Predictions of a model fitted to DFT for materials that may not exist (not simulated directly)

Within ML-r²SCAN+rVV10 with HSE06 band edges, P-43m Cu3TaSe4(110) on Pnma Nd2S3(101) (remark: 4f levels left out) is found to have a valence band discontinuity ΔEv (positive if higher in Cu3TaSe4) of 0.23 eV.
Within ML-r²SCAN+rVV10 with HSE06 band edges, tetragonal magnesium fluoride (100)/monoclinic tantalum oxynitride (100) is found to have a valence band discontinuity ΔEv (positive if higher in MgF2) of -3.86 eV.
trigonal BaMg2P2(0001)/cubic magnesium aluminate (110) was studied in ML-r²SCAN+rVV10 with HSE06 band edges, where its valence band discontinuity ΔEv (positive if higher in BaMg2P2) equals 3.56 eV.
I-42d MgSiAs2(001) on Cc Cu2GeSe3(010) was studied in ML-r²SCAN+rVV10 with HSE06 band edges, where its valence band discontinuity ΔEv (positive if higher in MgSiAs2) equals -0.42 eV.
R-3m Sb2Te2Se(0001) on P42/mnm SnO2(100) was studied in ML-r²SCAN+rVV10 with HSE06 band edges, where its valence band discontinuity ΔEv (positive if higher in Sb2Te2Se) equals 3.43 eV.
Within ML-r²SCAN+rVV10 with HSE06 band edges, rock-salt cadmium oxide (100)/cubic titanium nickel tin (110) is found to have a valence band discontinuity ΔEv (positive if higher in CdO) of -1.55 eV.
trigonal tin diselenide (0001)/tetragonal HgCdTe2(100) [zincblende (110)] was studied in ML-r²SCAN+rVV10 with HSE06 band edges, where its valence band discontinuity ΔEv (positive if higher in SnSe2) equals -1.01 eV.
Within ML-r²SCAN+rVV10 with HSE06 band edges, cubic copper(I) iodide (110)/cubic zinc aluminate (110) is found to have a valence band discontinuity ΔEv (positive if higher in CuI) of 3.02 eV.
Within ML-r²SCAN+rVV10 with HSE06 band edges, cubic LuNiSb(110)/cubic lead selenide (100), coincidence cell 3 is found to have a valence band discontinuity ΔEv (positive if higher in LuNiSb) of 0.66 eV.
Within ML-r²SCAN+rVV10 with HSE06 band edges, Pm-3m PbTiO3(110) on Fm-3m RbI(100) is found to have a valence band discontinuity ΔEv (positive if higher in PbTiO3) of 0.05 eV.
Within ML-r²SCAN+rVV10 with HSE06 band edges, orthorhombic InGaN2(110) [wurtzite (10-10)]/β-K2SO4(100) is found to have a valence band discontinuity ΔEv (positive if higher in InGaN2) of 2.65 eV.
α-BiTaO4(010)/orthorhombic Sr2Sn(100) was studied in ML-r²SCAN+rVV10 with HSE06 band edges, where its valence band discontinuity ΔEv (positive if higher in BiTaO4) equals -3.53 eV.
trigonal Ag2BaS2(10-11)/trigonal magnesium bromide (0001) was studied in ML-r²SCAN+rVV10 with HSE06 band edges, where its valence band discontinuity ΔEv (positive if higher in Ag2BaS2) equals 3.40 eV.
Within ML-r²SCAN+rVV10 with HSE06 band edges, trigonal lanthanum oxide (0001)/rhombohedral strontium cyanamide (01-12) is found to have a valence band discontinuity ΔEv (positive if higher in La2O3) of -0.73 eV.
Within ML-r²SCAN+rVV10 with HSE06 band edges, orthorhombic CaNb2O4(100)/rhombohedral aluminum fluoride (10-14), coincidence cell 2 is found to have a valence band discontinuity ΔEv (positive if higher in CaNb2O4) of 7.04 eV.
Within ML-r²SCAN+rVV10 with HSE06 band edges, tetragonal potassium tetrafluoroaluminate (001)/anti-Ruddlesden–Popper Ca4Bi2O(001) is found to have a valence band discontinuity ΔEv (positive if higher in KAlF4) of -5.92 eV.
Within ML-r²SCAN+rVV10 with HSE06 band edges, orthorhombic silver thioarsenate (010)/wurtz-stannite Cu2HgSiSe4(010) is found to have a valence band discontinuity ΔEv (positive if higher in Ag3AsS4) of -0.43 eV.
orthorhombic magnesium silicon nitride (010)/zinc-blende zinc telluride (110) was studied in ML-r²SCAN+rVV10 with HSE06 band edges, where its valence band discontinuity ΔEv (positive if higher in MgSiN2) equals -1.67 eV.
Within ML-r²SCAN+rVV10 with HSE06 band edges, tetragonal Rb2HgO2(001)/trigonal barium antimonate (10-12) is found to have a valence band discontinuity ΔEv (positive if higher in Rb2HgO2) of 2.47 eV.
orthorhombic platinum dioxide (010)/monoclinic Y2MoO6(010), coincidence cell 2 was studied in ML-r²SCAN+rVV10 with HSE06 band edges, where its valence band discontinuity ΔEv (positive if higher in PtO2) equals 1.08 eV.
R-3m RbHoO2(10-14) on Fmmm Cs2P3(111), fit 2 was studied in ML-r²SCAN+rVV10 with HSE06 band edges (remark: 4f levels left out), where its valence band discontinuity ΔEv (positive if higher in RbHoO2) equals -1.98 eV.
trigonal Rb2PtC2(10-10)/trigonal MgO2H2(0001) was studied in ML-r²SCAN+rVV10 with HSE06 band edges, where its valence band discontinuity ΔEv (positive if higher in Rb2PtC2) equals 3.89 eV.
tetragonal InGaSb2(001) [zincblende (100)]/orthorhombic cesium lead bromide (010) was studied in ML-r²SCAN+rVV10 with HSE06 band edges, where its valence band discontinuity ΔEv (positive if higher in InGaSb2) equals 1.25 eV.
Within ML-r²SCAN+rVV10 with HSE06 band edges, monoclinic Ba2ZnO3(001)/tetragonal hafnium oxide (001) is found to have a valence band discontinuity ΔEv (positive if higher in Ba2ZnO3) of 1.34 eV.